Approximate values: calculated results with some random noise added.

With the approximate HSE functional, the E$_{bind}$ (neutral pair from neutral constituents, positive means attraction) for a nitrogen-on-boron antisite defect neighboring a boron monovacancy in h-BN (P6$_3$/mmc) (remark: v_B can rearrange into a lower defect) works out to about 3.2 eV.
The approximate r²SCAN functional places the segregation energy E$_{seg}$ from the InP interior for Ga substituting for Al or In at the In$_{0.5}$Al$_{0.5}$As/InP(001) interface (1.43×10¹⁴ atoms/cm²) at 0.04 eV.
Modelling silicon substituting for indium neighboring the fluorine interstitial in bixbyite In$_2$O$_3$ (Ia-3) (remark: the host may rearrange around Si_In–F_i(+1); Si_In–F_i can rearrange into a lower defect; F_i can rearrange into a lower defect) with approximate HSE, one finds that the E$_{bind}$ (Si$_\text{In}^{•}$ + F$_\text{i}^{×}$ → (Si$_\text{In}$-F$_\text{i}$)$^{•}$, positive means attraction) is 1.18 eV.
The band offset VBM(film) − VBM(substrate) for P2/c InTaO$_4$ (010) with a Pnma Sr$_2$Sn (100) overlayer, according to approximate r²SCAN+rVV10 with HSE06 band edges, is about 4.35 eV.
Next is Fd-3m Gd$_2$Ti$_2$O$_7$ (100) with a Pca2$_1$ ZrO$_2$ (100) overlayer (remark: 4f levels left out), where approximate r²SCAN+rVV10 with HSE06 band edges puts the band offset VBM(film) − VBM(substrate) at 1.0 eV.
Applied to the Si$_{0.5}$Ge$_{0.5}$/Si(111) heterostructure with an interfacial Ge or Si atom replaced by Be (0.65×10¹⁴ atoms/cm²) (remark: the alloy is an ordered stand-in), approximate r²SCAN gives the segregation energy E$_{seg}$ from the Si$_{0.5}$Ge$_{0.5}$ interior as about 0.10 eV.
According to approximate r²SCAN, the energy at the top of the highest solute-atom jump for titanium-vacancy-assisted migration of titanium-site silicon in rock-salt TiC (remark: The C atoms round a vacancy of Ti can bond to each other in many ways, of which a search meets only some) equals 5.63 eV.
In approximate r²SCAN+rVV10, the separation work associated with F-43m ZnTe (110) with a R-3m AgScO$_2$ (01-12) overlayer is 0.32 J/m².
What does approximate r²SCAN give for the interstitial energy in the GaAs interior with respect to the main interface site of F_i at the AlAs/GaAs(001) heterointerface (1.56×10¹⁴ atoms/cm²)? 0.82 eV.
